Task: estimate the ML-DFT-r2SCAN result for a (010) slab of orthorhombic AgBaCu4 (Cmmm, orthorhombic).
Answer: specific surface energy 0.71 J/m2

Q: What does ML-DFT-r2SCAN give for a (0001) slab of trigonal GeLi2O6Te (P-31c, trigonal)?
A: The specific surface energy is 0.43 J/m2.

Task: estimate the ML-DFT-r2SCAN result for the (11-1) surface of KNa5AlAs3 (P21/c).
Answer: specific surface energy 0.36 J/m2

Task: estimate the ML-DFT-r2SCAN result for the (001) surface of Ti2CoPd (Pmmn).
Answer: specific surface energy 1.80 J/m2

Q: What does ML-DFT-r2SCAN give for the (10-10) surface of Rb2Si3O7 (P63/mmc)?
A: The specific surface energy is 0.78 J/m2.

Q: What does ML-DFT-r2SCAN give for a (102) slab of orthorhombic HgMo4Pd (Pmma, orthorhombic)?
A: The specific surface energy is 2.10 J/m2.

Q: What does ML-DFT-r2SCAN give for a (111) slab of cubic MgO6Ra2U (Fm-3m, cubic)?
A: The specific surface energy is 1.04 J/m2.

Task: estimate the ML-DFT-r2SCAN result for a (100) slab of tetragonal Fe5Mo3 (I4/mmm, tetragonal).
Answer: specific surface energy 2.82 J/m2

Task: estimate the ML-DFT-r2SCAN result for a (10-11) slab of rhombohedral B16Na2Sc9 (R-3m, rhombohedral).
Answer: specific surface energy 1.83 J/m2

Q: What does ML-DFT-r2SCAN give for a (011) slab of orthorhombic La6N (Pmma, orthorhombic)?
A: The specific surface energy is 0.74 J/m2.

Q: What does ML-DFT-PBEsol give for a (010) slab of monoclinic Ca2O6RuY (Pc, monoclinic)?
A: The specific surface energy is 1.27 J/m2.

Q: What does ML-DFT-r2SCAN give for a (100) slab of cubic AsOsZr (F-43m, cubic)?
A: The specific surface energy is 1.41 J/m2.